Predictions of a model fitted to DFT for possibly hypothetical materials (not calculations)

Sc₅Si₄ (scandium silicide) [C2/m, monoclinic] / ML-r2SCAN / ρ0λ product 26.1 ×10⁻¹⁶ Ω m²
intermetallic HfPd₆Ag₅ [Cmmm, orthorhombic] / ML-r2SCAN / ρ0λ product 16.7 ×10⁻¹⁶ Ω m²
intermetallic Ce₂Zn₃Al [R-3m, rhombohedral] / ML-r2SCAN / ρ0λ product 18.2 ×10⁻¹⁶ Ω m²
Pd2AgPt2Zn3 [P-4m2] / ML-r2SCAN / ρ0λ product 12.9 ×10⁻¹⁶ Ω m²
intermetallic Ru₂Mn₃ [C2/m, monoclinic] / ML-r2SCAN / ρ0λ product 17.9 ×10⁻¹⁶ Ω m²
Ti11Al8VCr3Ni2Pt [C2/m] / ML-r2SCAN / ρ0λ product 34.0 ×10⁻¹⁶ Ω m²
intermetallic Sc₄RhZn [F-43m, cubic] / ML-r2SCAN / ρ0λ product 38.7 ×10⁻¹⁶ Ω m²
Zr2CoRhAl4 [I4] / ML-r2SCAN / ρ0λ product 22.1 ×10⁻¹⁶ Ω m²
Zr2TaGa [Fm-3m] / ML-r2SCAN / ρ0λ product 10.7 ×10⁻¹⁶ Ω m²
intermetallic Ti₄TaAl₃ [P4/mmm, tetragonal] / ML-r2SCAN / ρ0λ product 24.1 ×10⁻¹⁶ Ω m²
intermetallic Y₄AgGa [C2/c, monoclinic] / ML-r2SCAN / ρ0λ product 30.5 ×10⁻¹⁶ Ω m²
La₂Sr₂Si₂Sb [C2/m, monoclinic] / ML-r2SCAN / ρ0λ product 81 ×10⁻¹⁶ Ω m²
intermetallic Y₅PdMg₄ [P4/mmm, tetragonal] / ML-r2SCAN / ρ0λ product 19.2 ×10⁻¹⁶ Ω m²
CdFe₂As₂ (cadmium iron arsenide) [Im-3m, cubic] / ML-r2SCAN / ρ0λ product 37.8 ×10⁻¹⁶ Ω m²
Ga5Ni4Mg [P4/mmm] / ML-r2SCAN / ρ0λ product 9.8 ×10⁻¹⁶ Ω m²
intermetallic Sr₂Mg₃AuZn₄ [P-4m2, tetragonal] / ML-r2SCAN / ρ0λ product 13.2 ×10⁻¹⁶ Ω m²